Estimates for ideal, clean interfaces

Task: estimate the surrogate r²SCAN+rVV10 result for Pt3Sn(111) bonded to GeO2(101) (rutile structure) (remark: this method failed a lab check: a work of adhesion's change between two substrates).
Answer: interface separation energy 1.37 J/m²

Q: What does surrogate r²SCAN+rVV10 give for the Bi2O2Se(101)/CdCl2(0001) interface?
A: The work of separation per unit area is 0.26 J/m².

Task: estimate the surrogate r²SCAN+rVV10 result for Pm-3m LuPd(110) on I4/mmm Ca4P2O(001) (remark: this method failed a lab check: work of separation).
Answer: work of separation per unit area 1.18 J/m²

Task: estimate the surrogate r²SCAN+rVV10 result for the Nb3Ge(100)/cubic TaN(100) interface.
Answer: work of separation per unit area 3.07 J/m²

Q: What does surrogate r²SCAN+rVV10 give for P-3m1 Sb2Te(0001) on P-3m1 Ge2Sb2Te5(0001) (remark: this method failed a lab check: work of separation)?
A: The work of separation per unit area is 0.36 J/m².

Task: estimate the surrogate r²SCAN+rVV10 result for the Ca(100)/Fe4N(111) interface.
Answer: work of separation per unit area 2.46 J/m²

Q: What does surrogate r²SCAN+rVV10 give for the SrGa2Te4(010)/AgInSe2(101) interface?
A: The work of separation per unit area is 0.4 J/m².

Q: What does surrogate r²SCAN+rVV10 give for P4/mbm YB4(001) on I41/amd MoB(001)?
A: The work of separation per unit area is 3.23 J/m².

Q: What does surrogate r²SCAN+rVV10 give for the LuPd(110)/Ca3AsN(100) interface (remark: this method failed a lab check: work of separation)?
A: The work of separation per unit area is 1.3 J/m².

Task: estimate the surrogate r²SCAN+rVV10 result for the NiSi(111)/Ta5Si3(101) interface.
Answer: work of separation per unit area 4.29 J/m²

Task: estimate the surrogate r²SCAN+rVV10 result for the NbIr(100)/Ge(100) interface (remark: this method failed a lab check: work of separation).
Answer: work of separation per unit area 3.34 J/m²

Task: estimate the surrogate r²SCAN+rVV10 result for Fm-3m Pt(111) on R-3m NaRhO2(0001) (remark: this method failed a lab check: work of separation).
Answer: work of separation per unit area 1.29 J/m²

Q: What does surrogate r²SCAN+rVV10 give for the PbO(100)/SiS2(100) interface?
A: The work of separation per unit area is 0.15 J/m².

Task: estimate the surrogate r²SCAN+rVV10 result for the In(110)/LaPt2(110) interface.
Answer: work of separation per unit area 2.24 J/m²

Task: estimate the surrogate r²SCAN+rVV10 result for Ia-3 Mg3P2(110) on Pm-3m CsCl(110).
Answer: work of separation per unit area 0.59 J/m²

Task: estimate the surrogate r²SCAN+rVV10 result for the DyH2(111)/AgCd2GaS4(110) interface (remark: this method failed a lab check: work of separation).
Answer: work of separation per unit area 1.21 J/m²

Q: What does surrogate r²SCAN+rVV10 give for the Ta3Al2C(110)/Rb2O(110) interface (remark: this method failed a lab check: work of separation)?
A: The work of separation per unit area is 2.02 J/m².

Q: What does surrogate r²SCAN+rVV10 give for the FePt(001)/Ni3Ge(111) interface?
A: The work of separation per unit area is 3.94 J/m².

Task: estimate the surrogate r²SCAN+rVV10 result for Fd-3m PrPt2(110) on F-43m ZnSe(110) (remark: this method failed a lab check: work of separation).
Answer: work of separation per unit area 1.56 J/m²

Task: estimate the surrogate r²SCAN+rVV10 result for the Sc5Ge3(0001)/ScPt(111) interface.
Answer: work of separation per unit area 3.45 J/m²

Task: estimate the surrogate r²SCAN+rVV10 result for the VH2(110)/TiB2(10-12) interface.
Answer: work of separation per unit area 3.83 J/m²

Q: What does surrogate r²SCAN+rVV10 give for the Ta3S2(010)/rhombohedral LaAlO3(11-20) interface (remark: this method failed a lab check: work of separation)?
A: The work of separation per unit area is 1.26 J/m².

Q: What does surrogate r²SCAN+rVV10 give for the VIr3(110)/ZnSiAs2(100) interface (remark: this method failed a lab check: work of separation)?
A: The work of separation per unit area is 3.13 J/m².

Q: What does surrogate r²SCAN+rVV10 give for P-62m Pd2Si(11-21) on P63/mmc Nb2GaC(0001)?
A: The work of separation per unit area is 4.21 J/m².